# Machine-learning estimates for materials that may not exist

Q: What does ML-DFT (r2SCAN) give for Sr₂₄LaSi₇Ge₈Ir₂Rh₁₄ (space group R3̄m, #166)?
A: The B0 is 50.9 GPa.

Q: What does ML-r2SCAN+rVV10 give for GeSiAsP (space group P3m1, #156) (T/K = 300)?
A: The isotopically pure κph is 47 W/(m K).